Surrogate-model predictions for materials that may not exist (not simulated directly):

Ti3Al2O in P4132, (110) slab
functional: ML-r2SCAN+rVV10
surface energy: 2.27 J/m²

ScInHfS5 in P63mc, antisite In on the Hf sublattice
functional: ML-HSE06
remark: further charges may be stable
transition level above valence band (+1/0): 0.34 eV

Fe4CoB3 in I4/mcm
functional: ML-r²SCAN
mean linear thermal expansion at 300 K: 8.7 ppm/K

SrGa2(Nb2O7)2 in P41, In on the Ga site
functional: ML-HSE06
remark: further charges may be stable
transition level above valence band (0/-1): 4.41 eV

BaCaSiO4 in P3
functional: ML-HSE06
remark: without LO-TO splitting
highest zone-center phonon frequency: 980 cm⁻¹

In4Ga8As9P3 in Pmm2
functional: ML-r2SCAN+rVV10
mean lattice thermal conductivity with one isotope of each element at 300 K by the Boltzmann equation in r2SCAN: 17.8 W/(m K)

non-crystalline 96.4SiO2·3.6Sc2O3
functional: ML-r²SCAN
remark: a learned potential made the glass
formation energy: -2.96 eV/atom

Na2ZnNiO4 in P2/c, (001) slab, from the bulk band edges
functional: ML-HSE06
ionization potential: 3.62 eV